Estimated by a model fitted to DFT

formula	space group	case	method	result
A-La2O3	-	nearest-neighbour pair of the Sc-on-La substitution and one La atom in place of a host O atom	ML-HSE06	binding energy (positive if they attract) (La_O(0) + Sc_La(0) → La_O–Sc_La(0)) 1.33 eV
monoclinic HfO2	-	N_O-N_i complex	ML-estimated HSE06	reaction energy gain for N_O(0) + N_i(+2) → N_O–N_i(+2) 2.49 eV
MgO	Fm-3m	single N interstitial and H at an interstitial site on neighbouring sites	ML-HSE06	binding energy (positive if they attract) (H_i(+1) + N_i(+1) → H_i–N_i(+2)) 0.19 eV
c-Si	-	nearest-neighbor pair of a Cr atom at an interstitial site and Te replacing a Si atom	ML-HSE06	pair binding energy at total charge 0 0.75 eV
low quartz (SiO2)	-	Y on Si's site next to interstitial K	ML-predicted HSE06	charge-conserving binding energy for Y_Si(-1) + K_i(-1) → Y_Si–K_i(-2) -0.03 eV
HfZrO4	Pc	nearest-neighbour configuration of interstitial H and Be on the Zr sublattice, an ordered alloy	ML-HSE06	binding energy associated with Be_Zr(-2) + H_i(+1) → Be_Zr–H_i(-1) 1.35 eV
2H-WSe2	-	extra, interstitial Be atom beside Ge substituting for W	ML-estimated HSE06	charge-neutral pair binding energy 3.06 eV
zinc-blende SiGe	F-43m	Ag on Ge's site next to interstitial Na, an ordered alloy	ML-estimated HSE06	binding energy (positive if they attract) (Ag_Ge(0) + Na_i(+1) → Ag_Ge–Na_i(+1)) 0.36 eV
monoclinic Ga2O3	-	substitutional carbon on the oxygen sublattice paired with strontium in place of one gallium atom	surrogate HSE06	energy gain upon C_O(+4) + Sr_Ga(-1) → C_O–Sr_Ga(+3) 1.72 eV
BN	F-43m	interstitial Co adjacent to C substituting for N	ML-predicted HSE06	binding energy (positive if they attract) (C_N(-1) + Co_i(0) → C_N–Co_i(-1)) 0.6 eV
wurtzite AlN	-	Ga_N-P_Al pair	ML-HSE06	stabilization energy of the pair in Ga_N(+2) + P_Al(+2) → Ga_N–P_Al(+4) -0.58 eV
tetragonal SrTiO3	-	Re on Ti's site next to Sc on Ti's site	estimated HSE06	Fermi-level-dependent binding energy at mid-gap 0.09 eV
bulk 2H-MoS2	-	I_S-Re_Mo pair	surrogate HSE06	binding energy (positive if they attract) (I_S(+1) + Re_Mo(0) → I_S–Re_Mo(+1)) -0.03 eV
cuprite (Cu2O)	-	Ga atom occupying a Cu site next to a Be atom at an interstitial site	surrogate HSE06	reaction energy gain for Ga_Cu(+1) + Be_i(+1) → Ga_Cu–Be_i(+2) -0.19 eV
zircon-type ZrSiO4	-	Na on Zr's site next to interstitial Ni	ML-estimated HSE06	binding energy of the pair in charge state -1 3.29 eV
wurtzite GaN	-	substitutional Mo on the Ga site and the C_Ga substitutional defect on neighbouring sites	surrogate HSE06	energy gain upon C_Ga(+1) + Mo_Ga(+3) → C_Ga–Mo_Ga(+4) -0.38 eV